# Output of a DFT surrogate

Within ML-r2SCAN+rVV10, a (11$\bar{2}$0) slab of La$_2$Ag$_5$Te$_4$Se (R3m, #160) is found to have a surface energy σ of 0.58 J/m².

Within ML-HSE06 on a learned potential's paths, oxygen vacancy (Vac$_\text{O}$) diffusion in BaCa$_2$(PO$_4$)$_2$ (R$\bar{3}$, #148) (ion charge: -2, path: the easiest) is found to have an E$_m$ of 0.43 eV.

Within ML-hybrid DFT (HSE06), the (108) surface of Ge4Mo3WO16 (Amm2) (from the bulk band edges) is found to have an ionization potential (IP) of 6.51 eV.

Pm-3m YPd3(110) on R-3m KNdTe2(10-14) was studied in ML-r2SCAN+rVV10 with HSE06 band edges (remark: this method failed a lab check; 4f levels left out), where its n-type barrier height equals 0.64 eV.